# Output of a DFT surrogate (not calculations)

1. lithium iron(III) pyrophosphate(100) in P21: ML-r2SCAN+U surface energy σ 0.72 J m-2
2. In0.125Ga0.875As0.1875Sb0.8125/Al0.5Ga0.5As0.25Sb0.75 on InAs(001): ML-HSE06 + SOC (remark: this method failed a lab check) valence-band edge of the first layer above that of the second layer 0.25 eV